{"compound": "SbAsO4", "space_group": "P21/m", "system": "C on As's site, in the growth that favours it most", "method": "ML-r2SCAN+rVV10 with HSE06 band edges", "remark": "further charges may be stable", "energy of defect formation with the Fermi level at the gap centre [eV]": 1.3}
{"compound": "K5(PO4)F2", "space_group": "Amm2", "system": "N on P's site, in the growth that favours it most", "method": "ML-r2SCAN with HSE06 band edges", "remark": "further charges may be stable", "energy of defect formation with the Fermi level at the gap centre [eV]": 4.0}